Estimated by a model fitted to DFT

[surrogate HSE06] molybdenite (MoS2) (space group P63/mmc), complex of an interstitial Fe atom and W substituting for Mo at nearest-neighbour separation (remark: shallow levels aren't counted): location of ε(+1/0) above the valence band edge = 1.3 eV
[ML-r2SCAN] Ga2O3, vacancy-assisted Cd on Ga sites (with V_Ga), q = -4, β-phase: migration barrier = 1.99 eV
[ML-estimated HSE06] cubic Y2O3, first-neighbour pair formed by a single C atom replacing Y and one Co atom in an interstitial position (remark: shallow levels aren't counted): thermodynamic charge transition level (+3/+2) from the valence band = 2.07 eV
[estimated r2SCAN] SiC (space group P63mc), Ta migration by the interstitial mechanism, 4H, charge +1: migration barrier = 2.4 eV